Estimates for ideal, clean interfaces

| Crystal | Theory | Remark | Result |
|---|---|---|---|
| Mo₅Si₃(110) on top of Ti₃B₄(001) | ML-predicted r2SCAN+rVV10 | - | separation work 3.51 J/m^2 |
| ZrSi₂(001)/Al₃Sc(111) interface | ML-predicted r2SCAN+rVV10 | this method has passed no lab check, and failed one on pairs that react | ideal work of separation (W_sep) 2.32 J/m^2 |
| PrPt₂(110) on top of Mg₂Si(110) | ML-predicted r2SCAN+rVV10 | this method failed a lab check: work of separation | separation work 2.48 J/m^2 |
| Fm-3m Cu(100) on I4/m Nb5Se4(110) | ML-predicted r2SCAN+rVV10 | - | separation work 1.69 J/m^2 |
| cubic CdSe(110) on top of Na₃PaF₈(110) | ML-predicted r2SCAN+rVV10 | - | separation work 0.3 J/m^2 |
| Ir₂Si(001) on top of YB₂(101̄0) | ML-predicted r2SCAN+rVV10 | - | separation work 5.25 J/m^2 |
| Ta₂O₅(100) on top of CsICl₂(011̄2) | ML-predicted r2SCAN+rVV10 | - | separation work 0.34 J/m^2 |
| Fm-3m VN(100) on R-3m GeSb2Te4(0001) | ML-predicted r2SCAN+rVV10 | this method failed a lab check: work of separation | separation work 0.58 J/m^2 |
| MgB₂(101̄0) on top of MgO(100) | ML-predicted r2SCAN+rVV10 | this method failed a lab check: work of separation | separation work 2.11 J/m^2 |
| Ni₂B(112)/In(101) interface | ML-predicted r2SCAN+rVV10 | this method has passed no lab check, and failed one on pairs that react | ideal work of separation (W_sep) 2.63 J/m^2 |
| Nb₂Se₃(101̄) on top of A15 W(110) | ML-predicted r2SCAN+rVV10 | - | separation work 2.2 J/m^2 |
| Ti₅Al₂C₃(0001) on top of Cu₂CdSiTe₄(103) | ML-predicted r2SCAN+rVV10 | this method failed a lab check: work of separation | separation work 2.83 J/m^2 |
| Hf₅Si₃(0001) on top of WSi₂(110) | ML-predicted r2SCAN+rVV10 | - | separation work 3.84 J/m^2 |
| P4/mbm Hf3Si2(111) on P4/mmm MnIr(112) | ML-predicted r2SCAN+rVV10 | - | separation work 4.02 J/m^2 |
| SrHCl(001) on top of CdSnAs₂(100) | ML-predicted r2SCAN+rVV10 | - | separation work 0.16 J/m^2 |
| R-3m KLaS2(0001) on I4/mmm Cs2HgO2(101) | ML-predicted r2SCAN+rVV10 | - | separation work 0.78 J/m^2 |
| triclinic HfZrO₄(001) [baddeleyite (001)] on top of InBr(010) | ML-predicted r2SCAN+rVV10 | - | separation work 0.4 J/m^2 |
| V₂GaC(0001) on top of V₆C₅(0001) | ML-predicted r2SCAN+rVV10 | - | separation work 6.83 J/m^2 |
| RuAl(110) on Ga-ended Ti2GaC(0001) (211 MAX structure) | ML-predicted r2SCAN+rVV10 | this method has passed no lab check, and failed one on pairs that react | ideal work of separation (W_sep) 3.81 J/m^2 |
| W₂C(101) on top of BiPO₄(0001) | ML-predicted r2SCAN+rVV10 | this method failed a lab check: work of separation | separation work 2.25 J/m^2 |
| P63/mmc Mg(10-11) on Pm-3m PdCu3(110) | ML-predicted r2SCAN+rVV10 | - | separation work 2.84 J/m^2 |
| CoSi(100) on top of CsCuO(100) | ML-predicted r2SCAN+rVV10 | this method failed a lab check: work of separation | separation work 0.98 J/m^2 |
| R-3c LaCuO3(11-20) on Cmce BaB2Se6(001) | ML-predicted r2SCAN+rVV10 | this method failed a lab check: work of separation | separation work 0.67 J/m^2 |
| ScAl₃(110) on top of Co₂Si(001) | ML-predicted r2SCAN+rVV10 | - | separation work 3.41 J/m^2 |
| Ir(110) on top of Lu(101̄1) | ML-predicted r2SCAN+rVV10 | - | separation work 5.59 J/m^2 |
| TiSi(110) on top of RbLuO₂(101̄4) | ML-predicted r2SCAN+rVV10 | this method failed a lab check: work of separation | separation work 1.23 J/m^2 |
| Pnma GdScO3(100) on R3m MoS2(0001) | ML-predicted r2SCAN+rVV10 | - | separation work 0.45 J/m^2 |
| Fm-3m K2SiF6(110) on F-43m AlP(100) | ML-predicted r2SCAN+rVV10 | - | separation work 0.51 J/m^2 |
| NiAl(110) on top of Re(101̄0) | ML-predicted r2SCAN+rVV10 | - | separation work 4.15 J/m^2 |
| corundum-structured In₂O₃(112̄0)/Li(110) interface | ML-predicted r2SCAN+rVV10 | this method failed a lab check: a work of adhesion's change between two substrates | ideal work of separation (W_sep) 2.88 J/m^2 |
| Ni₂Si(210)/Ce(001) interface | ML-predicted r2SCAN+rVV10 | this method has passed no lab check, and failed one on pairs that react | ideal work of separation (W_sep) 3.23 J/m^2 |
| Ti-terminated Ti₂SnC(0001)/Ir(001) interface | ML-predicted r2SCAN+rVV10 | this method has passed no lab check, and failed one on pairs that react | ideal work of separation (W_sep) 6.81 J/m^2 |